K₄Ca₃H₁₀ [I4/mmm] was studied in ML-r²SCAN shifted to the HSE06 gap, where its refractive index at long wavelengths equals 1.66.
Within ML-r²SCAN shifted to the HSE06 gap+SOC, ordered Cs₂.₅K₂.₅BiO₄ [Pmm2] is found to have a refractive index at long wavelengths of 1.87.
Within ML-r²SCAN+rVV10 shifted to the HSE06 gap, Ba₂Al₂GeTe₇ [C2] is found to have a refractive index at long wavelengths of 2.77.
Ca₄TeO₃ [P2/c] was studied in ML-r²SCAN shifted to the HSE06 gap, where its refractive index at long wavelengths equals 2.11.
Within ML-r²SCAN shifted to the HSE06 gap, Sc₂Si₂O₇ [P3₂] is found to have a refractive index at long wavelengths of 1.77.
Fe₄N₃Cl₂₄ [I4mm] was studied in ML-r²SCAN+U+rVV10 shifted to the HSE06 gap, where its refractive index at long wavelengths equals 1.96.
Tl₅BiSe₄ [C2/m] was studied in ML-r²SCAN+rVV10 shifted to the HSE06 gap, where its refractive index at long wavelengths equals 3.86.
FrNH₂SO₃ [P2₁/c] was studied in ML-r²SCAN shifted to the HSE06 gap, where its refractive index at long wavelengths equals 1.594.
Y₂CSe [R3̄m] was studied in ML-r²SCAN shifted to the HSE06 gap, where its refractive index at long wavelengths equals 3.49.
Within ML-r²SCAN+rVV10 shifted to the HSE06 gap, CeTlI6 [C2/m] is found to have a refractive index at long wavelengths of 2.50.
Within ML-r²SCAN shifted to the HSE06 gap, La₂OTeF₂ [P6₃/m] is found to have a refractive index at long wavelengths of 2.26.
Within ML-r²SCAN+U shifted to the HSE06 gap, CdFe2F6 [Pnnm] is found to have a refractive index at long wavelengths of 1.527.